{"compound": "La7MgZn3Ga9Sb", "space_group": "P4/nmm", "method": "ML-DFT-r2SCAN", "ε2 at 0.5 eV excluding the intraband (Drude) term": 51}
{"compound": "Pd11Ni7CoIn", "space_group": "P4/mmm, #123", "method": "ML-DFT-r2SCAN", "ε2 at 0.5 eV excluding the intraband (Drude) term": 91}
{"compound": "Pt4In6Yb2Ba", "space_group": "P4/nmm, #129", "method": "ML-DFT-r2SCAN", "ε2 at 0.5 eV excluding the intraband (Drude) term": 100}
{"compound": "V2P3", "space_group": "P6_3mc, #186", "method": "ML-DFT-r2SCAN", "ε2 at 0.5 eV excluding the intraband (Drude) term": 37.5}
{"compound": "ordered Al0.25Ga0.75FeCuRh", "space_group": "Pmmm, #47", "method": "ML-DFT-r2SCAN", "ε2 at 0.5 eV excluding the intraband (Drude) term": 55}
{"compound": "Ti3Nb6CuSn2Rh12", "space_group": "Cmmm", "method": "ML-DFT-r2SCAN", "ε2 at 0.5 eV excluding the intraband (Drude) term": 72}
{"compound": "Ru4PdZn3NbY2", "space_group": "P3m1, #156", "method": "ML-DFT-r2SCAN", "ε2 at 0.5 eV excluding the intraband (Drude) term": 72}
{"compound": "Nb3In6Ni5Ge9Pt14", "space_group": "Pmmn, #59", "method": "ML-DFT-r2SCAN", "ε2 at 0.5 eV excluding the intraband (Drude) term": 61}
{"compound": "Zr2Sn3", "space_group": "P4/m", "method": "ML-DFT-r2SCAN", "ε2 at 0.5 eV excluding the intraband (Drude) term": 62}
{"compound": "In2NiSc6", "space_group": "P-62m, #189", "method": "ML-DFT-r2SCAN", "ε2 at 0.5 eV excluding the intraband (Drude) term": 39.6}
{"compound": "Mg4Rh8Pt", "space_group": "I4/mmm, #139", "method": "ML-DFT-r2SCAN", "ε2 at 0.5 eV excluding the intraband (Drude) term": 126}
{"compound": "In2Ti4C", "space_group": "Pnnm, #58", "method": "ML-DFT-r2SCAN", "ε2 at 0.5 eV excluding the intraband (Drude) term": 43.1}